Machine-learning estimates, not calculations

Task: estimate the ML-r²SCAN+rVV10 result for Ac(111) on Pd4S(110).
Answer: ideal work of separation 3.81 J/m2

Q: What does ML-r²SCAN+rVV10 give for Im-3m Ta(110) on Pnma NiGe(001)?
A: The ideal work of separation is 3.74 J/m2.

Q: What does ML-r²SCAN+rVV10 give for a CoAl(110) coating on BeAl2O4(101) (remark: this method failed a lab check: a work of adhesion's change between two substrates)?
A: The ideal work of separation is 1.43 J/m2.

Q: What does ML-r²SCAN+rVV10 give for P63/mmc NbSe2(0001) on 6H SiC(0001)B (remark: this method failed a lab check: work of separation)?
A: The ideal work of separation is 1.09 J/m2.

Q: What does ML-r²SCAN+rVV10 give for P3121 Te(10-10) on P-3m1 CaMg2Bi2(10-11)?
A: The ideal work of separation is 0.38 J/m2.

Q: What does ML-r²SCAN+rVV10 give for NbB(010) on PrBr3(11-20) (remark: this method failed a lab check: work of separation)?
A: The ideal work of separation is 0.92 J/m2.

Task: estimate the ML-r²SCAN+rVV10 result for TaN(10-11) [P-62m] on Bi(01-12).
Answer: ideal work of separation 1.39 J/m2

Q: What does ML-r²SCAN+rVV10 give for In(001) on Na2HgO2(110) (remark: this method failed a lab check: work of separation)?
A: The ideal work of separation is 0.56 J/m2.

Task: estimate the ML-r²SCAN+rVV10 result for a Sb(0001) coating on Sc-terminated ScB2(11−21) (remark: this method has passed no lab check, and failed one on pairs that react).
Answer: ideal work of separation 1.36 J/m2

Task: estimate the ML-r²SCAN+rVV10 result for P-6m2 WC(10-10) on I-42d AgAlSe2(110) (remark: this method failed a lab check: work of separation).
Answer: ideal work of separation 1.17 J/m2

Q: What does ML-r²SCAN+rVV10 give for LaSn3(110) on SrHfO3(001) (remark: this method failed a lab check: work of separation)?
A: The ideal work of separation is 1 J/m2.

Task: estimate the ML-r²SCAN+rVV10 result for PtSn2(111) on ZrRu(110).
Answer: ideal work of separation 2.44 J/m2